Formula, Symmetry, Case, Theory, Remark, Result
monoclinic NaTlCdS3, Cc, -, ML-HSE06 hybrid DFT, -, predicted band gap 2.00 eV
ZnBiAlO4, Cmcm, Co on Zn's site, ML-r2SCAN with HSE06 band edges, further charges may be stable, transition level above valence band (0/-1) 2.98 eV